Surrogate-model predictions

- tetragonal FePt(001)/cubic BaMoO$_3$(100): ML-estimated r2SCAN+rVV10 ideal work of separation (W$_{sep}$) 2.94 J/m^2
- orthorhombic TiB(001)/cubic FeSi(100): ML-estimated r2SCAN+rVV10 (remark: this method failed a lab check: work of separation) ideal work of separation (W$_{sep}$) 4.4 J/m^2